Machine-learning estimates, not calculations

A B–Cd defect pair (B_C–Cd_Si) in 3C-silicon carbide (F-43m, no. 216) was studied in ML-DFT-HSE06 (remark: shallow levels aren't counted), where its double acceptor level (-/2-) above Ev equals 1.91 eV. Within ML-predicted DFT-HSE06, Mg on Ge's site next to S on O's site in α-quartz GeO2 (P3121) (remark: shallow levels aren't counted) is found to have a triple donor level (3+/2+) above Ev of 1.02 eV. Within ML-estimated DFT-HSE06, a La–N defect pair (La_Si–N_i) in β-silicon nitride is found to have a pairing energy (Fermi energy at mid-gap, positive = bound) of 0.24 eV. Within ML-DFT-HSE06, V_Ga-mediated Nb_Ga diffusion in gallia (C2/m, no. 12) (β-phase, 1- charge state) is found to have a migration barrier of 2.82 eV. Within ML-DFT-HSE06, a Mg–Mn defect pair (Mg_Hf–Mn_Hf) in o-hafnium dioxide (Pca2_1, no. 29) is found to have a pairing energy (Mg_Hf (q = -2) + Mn_Hf (q = +1) → (Mg_Hf-Mn_Hf) (q = -1), positive = bound) of 0.65 eV. V_La-mediated Cd_La diffusion in lanthanum(III) oxide (P-3m1, no. 164) (hexagonal, 4- charge state) was studied in ML-estimated DFT-r2SCAN, where its migration barrier equals 1.45 eV. Within surrogate DFT-HSE06, a Ta–Cu defect pair (Ta_Al–Cu_i) in α-aluminium oxide (R-3c, no. 167) is found to have a pairing energy (Fermi energy at the valence band edge, positive = bound) of -1.97 eV. Interstitial Li next to interstitial Mn in wurtzite AlN (P63mc) was studied in estimated DFT-HSE06, where its pairing energy (Fermi energy at the conduction band edge, positive = bound) equals 1.13 eV.